Estimated by a model fitted to DFT

Calculations on an extra Cl atom between lattice sites with the Ga-on-P substitution as its nearest neighbour in zinc-blende InP with ML-estimated HSE06 (remark: shallow levels aren't counted) yield a +2/+1 ionization level above the VBM of 0.18 eV.
With surrogate HSE06, we obtain for a Mg_Si substitution paired with Ta on the Si site in β-Si3N4 (remark: shallow levels aren't counted) a ε(-1/-2) measured down from the conduction band edge of 0.8 eV.
With estimated r2SCAN, we obtain for interstitial Pt carrying total charge +4 in Sc2O3 (Ia-3) (bixbyite) a kinetic barrier to long-range diffusion of 2.22 eV.
Calculations on one Ba atom in place of a host Cu atom as a nearest neighbour of the Zn-on-Cu substitution in cuprite Cu2O with surrogate HSE06 yield a binding energy (Fermi level at the conduction band's bottom) of 0.62 eV.